{"compound": "LuThAlBiRh", "space_group": "P-62m", "method": "ML-r2SCAN", "resistivity ρ at 300 K [μΩ cm]": 56}
{"compound": "amorphous silicon lutetium oxynitride (Si₀.₈₂Lu₀.₁₈O₁.₂₂₈N₀.₄₅₄)", "method": "ML-r2SCAN", "remark": "a learned potential made the glass", "dielectric constant κ (static)": 7.04}
{"compound": "N₂AuInTe₅", "space_group": "Cmc2₁, No. 36", "method": "ML-r²SCAN+rVV10", "predicted band gap [eV]": 0.00}
{"compound": "Zn₃Ni₆Sr₂", "space_group": "Cmcm, No. 63", "system": "neutral missing zinc atom (V(Zn)), Zn-rich conditions", "method": "ML-r2SCAN", "defect formation energy [eV]": 1.56}
{"compound": "Sr2Zn2As3", "space_group": "C2/m", "system": "Mo on As's site, in the growth that favours it most", "method": "ML-r²SCAN with HSE06 band edges", "remark": "further charges may be stable", "formation energy with the Fermi level at midgap [eV]": 3.75}
{"compound": "Y₀.₅Bi₀.₅ScO₃/KTa₀.₂₅Sb₀.₇₅O₃, (001) orientation, at the in-plane lattice constant of SrTiO₃", "method": "an ML model of a dielectric-dependent hybrid+SOC", "remark": "this method failed a lab check", "CBO (second layer − the first layer) [eV]": -2.39}
{"compound": "Ga₃V₂Mn₆Rb₃Te₁₈", "space_group": "P4/m, No. 83", "method": "ML-HSE06", "predicted band gap [eV]": 0.36}
{"compound": "In₀.₁₂₅Ga₀.₈₇₅As₀.₁₂₅Sb₀.₈₇₅/AlAs₀.₁₂₅Sb₀.₈₇₅, (001) orientation, at the in-plane lattice constant of InAs", "method": "ML-HSE06+SOC", "remark": "this method failed a lab check", "CBO (second layer − the first layer) [eV]": 0.58}
{"compound": "Pt3Pb on amorphous ZrO2", "method": "ML-r2SCAN", "remark": "a learned potential made the glass; this method failed a lab check", "EWF [eV]": 4.68}
{"compound": "Al₄Y₃Si₂", "space_group": "P6̄2m, No. 189", "system": "(0001) slab", "method": "ML-r2SCAN", "work function Φ [eV]": 3.82}
{"compound": "Pm-3m NiAl(110) on F-43m ZnTe(100)", "method": "ML-r²SCAN+rVV10", "remark": "this method failed a lab check", "W_sep [J m-2]": 1.05}
{"compound": "Co2Si on InP(110)", "method": "ML-r²SCAN with HSE06 band edges", "remark": "this method failed a lab check", "φ_Bn [eV]": 0.21}
{"compound": "SnK₄GeSi₂", "space_group": "I4̄, No. 82", "method": "ML-r²SCAN+rVV10", "predicted band gap [eV]": 1.25}
{"compound": "Cs2SbI5", "space_group": "C2", "system": "neutral I vacancy, I-rich", "method": "ML-r²SCAN+rVV10", "defect formation energy [eV]": 1.49}
{"compound": "Zn₃AuLa", "space_group": "Cmcm, No. 63", "method": "ML-r2SCAN", "intraband plasma frequency [eV]": 4.29}
{"compound": "Ba₀.₅Ca₀.₅Zr₀.₇₅Ge₀.₂₅O₃/NaNbO₃, (001) orientation, at the in-plane lattice constant of SrTiO₃", "method": "an ML model of a dielectric-dependent hybrid+SOC", "remark": "this method failed a lab check", "CBO (second layer − the first layer) [eV]": -2.21}
{"compound": "InIrSm", "space_group": "P6̄2m, No. 189", "system": "(101̄0) slab", "method": "ML-RPBE", "DFT-RPBE adsorption energy E_ads of O [eV]": -1.29}
{"compound": "Bi₃Rh₃Nb₂Mg", "space_group": "Cc, No. 9", "method": "ML-r2SCAN", "remark": "without LO-TO splitting", "highest-frequency Γ mode without LO–TO splitting [cm^-1]": 261}
{"compound": "RuSmO₃", "space_group": "P6₃/mmc, No. 194", "method": "ML-HSE06", "remark": "4f levels left out", "predicted band gap [eV]": 0.61}
{"compound": "Mn₃Ru/amorphous HfSiO₄ interface", "method": "ML-r2SCAN", "remark": "a learned potential made the glass", "unrelaxed W_sep [J m-2]": 1.39}
{"compound": "Ge/Si₀.₅₃₁₂₅Ge₀.₄₆₈₇₅, (110) orientation, at the in-plane lattice constant of Si", "method": "ML-HSE06+SOC", "remark": "this method failed a lab check", "CBO (second layer − the first layer) [eV]": -0.04}
{"compound": "Ga3ScN4", "space_group": "P-43m", "system": "neutral N vacancy, N-rich", "method": "ML-r2SCAN", "defect formation energy [eV]": 3.59}
{"compound": "technetium in cobalt at 500 K", "method": "ML-r2SCAN", "GB segregation free energy [eV]": -0.24}
{"compound": "ScZn₂O₄", "space_group": "Fd3̄m, No. 227", "method": "ML-PBEsol", "heat of formation [eV atom⁻¹]": -1.94}
{"compound": "V2Pd6Zn", "space_group": "Fmmm", "method": "ML-r2SCAN", "shear modulus G [GPa]": 65}
{"compound": "Fm-3m MgSe(100) on I41/a BaWO4(101)", "method": "ML-r²SCAN+rVV10 with HSE06 band edges", "VBO (film − the substrate) [eV]": 3.23}
{"compound": "Ca2RhCo", "space_group": "R3m", "method": "ML-r²SCAN+rVV10", "bulk elastic modulus [GPa]": 37.6}
{"compound": "amorphous SiO₂/HfO₂ with a mixed-oxide dipole layer (75% Rb, 25% Nb)", "method": "ML-r2SCAN", "remark": "a learned potential made the glass; this method failed a lab check; the HfO2 is largely crystalline", "V_th shift [V]": -1.645}
{"compound": "Mo₂Ba₃O₈", "space_group": "C2, No. 5", "method": "ML-r²SCAN+U+rVV10", "predicted band gap [eV]": 1.45}
{"compound": "HfPd₂La₄Te₈", "space_group": "I4̄, No. 82", "method": "ML-r2SCAN", "heat of formation [eV atom⁻¹]": -1.43}
{"compound": "Zr₀.₆₄Co₀.₁₅Nb₀.₁₂Ta₀.₀₉ glass", "method": "ML-r2SCAN", "remark": "a learned potential made the glass; the modulus is about 15% above a fully relaxed glass's", "Young modulus [GPa]": 74}
{"compound": "amorphous Ti₀.₄Pb₀.₃₇Hf₀.₂₃O₁.₆₃", "method": "ML-r²SCAN+rVV10", "remark": "a learned potential made the glass", "per-atom formation energy [eV atom⁻¹]": -2.87}